These calculated values have been blurred a little, so none is exact.

Turning to the P4₂/mnm TaO₂(110)/P4/nmm AgLaOS(001) interface (remark: this method failed a lab check: work of separation), the approximate r²SCAN+rVV10 work of separation amounts to 1.30 J/m².
We consider the Im3̄m Mo(110)/Fd3̄m Si(110) interface (remark: this method failed a lab check: work of separation), for which the approximate r²SCAN+rVV10 work of separation is about 4.0 J/m².
With exchange and correlation described by approximate r²SCAN+rVV10, the work of separation for the Pnma Pt₂Ge₃(100)/P6/mmm BaAg₅(112̄1) interface is about 2.4 J/m².
Estimated work of separation for the P6/mmm YB₂(101̄1)/F4̄3m BeSe(100) interface (remark: this method failed a lab check: work of separation) (approximate r²SCAN+rVV10): 1.99 J/m².
Entry for K(110)/HfO₂(110) (polar orthorhombic hafnia type) (remark: this method failed a lab check: a work of adhesion's change between two substrates): approximate r²SCAN+rVV10 work of separation = 0.74 J/m².
Our approximate r²SCAN+rVV10 estimate of the work of separation for the Pm3̄m YPt₃(100)/R3m KNO₃(112̄0) interface (remark: this method failed a lab check: work of separation) is 0.57 J/m².
For the work of separation for the Fm3̄m Co₂FeAl(110)/Pm3̄m Pd₃Sn(110) interface, the approximate r²SCAN+rVV10 value is about 3.45 J/m².
At the approximate r²SCAN+rVV10 level, the work of separation for P-6m2 WN(10-12) on Pmmn Cu3Sn(001) is 3.2 J/m².
Estimated work of separation for Pd(111)/B-type pentoxide-structured Nb₂O₅(111) (remark: this method failed a lab check: a work of adhesion's change between two substrates) (approximate r²SCAN+rVV10): about 0.86 J/m².
System: the R3̄m CuAlO₂(011̄2)/P6₃mc CdS(101̄0) interface; functional: approximate r²SCAN+rVV10; work of separation: 0.46 J/m².
Evaluating the work of separation for the C2/m Ta₂Te₃(201̄)/Fm3̄m Ag(111) interface with approximate r²SCAN+rVV10 gives about 0.8 J/m².
For the Fd3̄m LiGa(111)/R3̄m RbLuO₂(101̄4) interface (remark: this method failed a lab check: work of separation), the work of separation at the approximate r²SCAN+rVV10 level of theory is 0.8 J/m².
We consider Fd-3m Ge(111) on C2/c Y2SiO5(10-1), for which the approximate r²SCAN+rVV10 work of separation is 1.01 J/m².
As for Fd-3m Pd13Te3(100) on P63/mmc PtSn(10-11), the work of separation with approximate r²SCAN+rVV10 comes out at about 3.22 J/m².
System: the Fm3̄m MnSe(100)/Pna2₁ CdP₂(100) interface; functional: approximate r²SCAN+rVV10; work of separation: about 0.7 J/m².
The entry for P-6m2 TaN(10-10) on P21/c SrBiO3(010) (remark: this method failed a lab check: work of separation) records the approximate r²SCAN+rVV10 work of separation as 1.9 J/m².
Q: What is the approximate r²SCAN+rVV10 work of separation for the R3̄ ZnPtF₆(011̄2)/Pna2₁ CdP₂(010) interface? A: 1.00 J/m².
The short answer is that the approximate r²SCAN+rVV10 work of separation for Cmcm ScSi(010) on Pnnm InS(100) (remark: this method failed a lab check: work of separation) is 1.40 J/m².
